Predictions of a model fitted to DFT for known or invented materials (not simulated directly):

ML-r²SCAN predicts that the (331) surface plane of PdMgF6 in Fm-3m, #225 (from the bulk band edges) has an ionization energy of 10.26 eV. ML-r²SCAN+rVV10 predicts that the (10-10) surface plane of Mg2SrSb2 in P-3m1, #164 (from the bulk band edges) has an ionization energy of 3.18 eV. ML-r²SCAN gives the (10-3) surface plane of NaTmS2O8 in P21/m, #11 (from the bulk band edges) (remark: 4f levels left out) an ionization energy of 8.29 eV. ML-r²SCAN predicts that the (01-12) surface plane of SeO3 (selenium trioxide) in R-3c, #167 (from the bulk band edges) has an ionization energy of 9.79 eV. ML-r²SCAN predicts that the (100) surface of BaH2 in Pnma (from the bulk band edges) has an ionization energy of 5.11 eV. ML-r²SCAN gives the (100) surface plane of HfBeN2 in I41/amd, #141 (from the bulk band edges) an ionization energy of 4.38 eV. ML-r²SCAN gives the (10-15) surface plane of ZnSr2BaSi2O8 in P-3m1, #164 (from the bulk band edges) an ionization energy of 5.35 eV. ML-HSE predicts that the (001) surface of SrCa3La4Ag4Se12 in Pnma (from the bulk band edges) has an ionization energy of 5.32 eV.